These calculated values have been blurred a little, so none is exact

hexagonal La2O3 (P-3m1), Sr_La-V_O pair by approximate HSE06 -> binding energy at E_F = mid-gap 0.77 eV